Machine-learning estimates for real and hypothetical materials

At the ML-HSE06 level, Mg substituting for Sc in Sc$_2$CF$_2$ (P$\bar{3}$m1) (remark: further charges may be stable) shows a (0/-) charge transition level above the VBM of 0.4 eV.

According to ML-HSE06, La substituting for Ba in BaCuScS$_3$ (Cmcm) (remark: further charges may be stable) has a (0/-) charge transition level above the VBM of 2.0 eV.